Machine-learning estimates, not calculations

an Y2O3(110)/AlSb(110) junction was studied in surrogate r2SCAN+rVV10, where its interface separation energy equals 0.88 J m-2.

Within surrogate r2SCAN+rVV10, a Co(0001)/sinoite-type Si2N2O(010) stack (remark: this method failed its lab check) is found to have a work of interfacial separation per unit area of 2.46 J m-2.

an YPd3(100)/Ru5Si3(100) junction was studied in surrogate r2SCAN+rVV10, where its interface separation energy equals 3.52 J m-2.

a Cu3Ge(001)/ZnO(0001)B junction was studied in surrogate r2SCAN+rVV10 (remark: this method failed a lab check: work of separation), where its interface separation energy equals 1.48 J m-2.